Estimated by a model fitted to DFT

We ran ML-predicted r2SCAN+rVV10 on Ti₂O₃ (0001)/CdCl₂ (0001) (remark: this method failed a lab check: work of separation) and found that its work of separation is 0.73 J/m^2.
When TaGe₂ (0001)/ScPd₃ (111) is calculated with ML-predicted r2SCAN+rVV10, the work of separation is 3.49 J/m^2.
We ran ML-predicted r2SCAN+rVV10 on TiTc (100)/MgIn₂S₄ (100) (remark: this method failed a lab check: work of separation) and found that its work of separation is 2.55 J/m^2.
We ran ML-predicted r2SCAN+rVV10 on YSi (010)/NaN₃ (112̄0) (remark: this method failed a lab check: work of separation) and found that its work of separation is 0.65 J/m^2.